the 1L-BiOCl/vanadium ditelluride interface was studied in ML-r2SCAN+rVV10, where its unrelaxed work of separation equals 0.22 J/m².
Within ML-r2SCAN+rVV10, the 1L-WSi2N4/silver(110) interface is found to have a unrelaxed work of separation of 0.43 J/m².
Within ML-r2SCAN+rVV10, the 1L-MoS2/rhodium ditelluride interface is found to have a unrelaxed work of separation of 0.31 J/m².
the 1L-GeS/gold(111) interface was studied in ML-r2SCAN+rVV10, where its unrelaxed work of separation equals 0.82 J/m².